Ca₁₀Ni₃WO₁₆ (R3, rhombohedral) / ML-r2SCAN+U shifted to the HSE06 gap / direct optical absorption onset E_onset at 10 μm⁻¹: 4.79 eV
MnSnF6 (P4/mmm) / ML-r2SCAN+U shifted to the HSE06 gap / direct optical absorption onset E_onset at 10 μm⁻¹: 5.96 eV
FrZn₂F₅ (Imma, orthorhombic) / ML-r2SCAN shifted to the HSE06 gap / direct optical absorption onset E_onset at 10 μm⁻¹: 8.18 eV
PbTa₂O(P₄O₁₃)(P₂O₇) (C2/m, monoclinic) / ML-r2SCAN shifted to the HSE06 gap / direct optical absorption onset E_onset at 10 μm⁻¹: 5.38 eV
C₆H₁₄Br₅MoY₂O₂ (P-1, triclinic) / ML-r2SCAN+rVV10 shifted to the HSE06 gap / direct optical absorption onset E_onset at 10 μm⁻¹: 4.69 eV
Cd₂GaBiSe₅ (I-42m, tetragonal) / ML-r2SCAN shifted to the HSE06 gap with spin–orbit coupling / direct optical absorption onset E_onset at 10 μm⁻¹: 2.07 eV
Gd₂Mg₇H₄N₈ (P2₁, monoclinic) / ML-r2SCAN shifted to the HSE06 gap / direct optical absorption onset E_onset at 10 μm⁻¹: 3.60 eV
C10H22MnBr4O16P4 (P-1) / ML-r2SCAN+U+rVV10 shifted to the HSE06 gap / direct optical absorption onset E_onset at 10 μm⁻¹: 6.04 eV
CsBiGeS₄ (P2₁/c, monoclinic) / ML-r2SCAN shifted to the HSE06 gap with spin–orbit coupling / direct optical absorption onset E_onset at 10 μm⁻¹: 2.66 eV
Ca₂ZnSbN (P2₁/m, monoclinic) / ML-r2SCAN+rVV10 shifted to the HSE06 gap / direct optical absorption onset E_onset at 10 μm⁻¹: 2.36 eV
Na₃LiHf₂O₆ (C2/m, monoclinic) / ML-r2SCAN shifted to the HSE06 gap / direct optical absorption onset E_onset at 10 μm⁻¹: 6.89 eV
CaSb₄Te₇ (P-3m1, trigonal) / ML-r2SCAN+rVV10 shifted to the HSE06 gap / direct optical absorption onset E_onset at 10 μm⁻¹: 1.23 eV
NH₄Cu(HSeO₃)₂Br (Pnma, orthorhombic) / ML-r2SCAN shifted to the HSE06 gap / direct optical absorption onset E_onset at 10 μm⁻¹: 4.35 eV
La2CuInS5 (Cmc21) / ML-r2SCAN shifted to the HSE06 gap / direct optical absorption onset E_onset at 10 μm⁻¹: 2.68 eV
CsNaAs3 (Fmmm) / ML-r2SCAN+rVV10 shifted to the HSE06 gap / direct optical absorption onset E_onset at 10 μm⁻¹: 1.29 eV
LiAl(CN₂)₂ (Pbcn, orthorhombic) / ML-r2SCAN shifted to the HSE06 gap / direct optical absorption onset E_onset at 10 μm⁻¹: 5.86 eV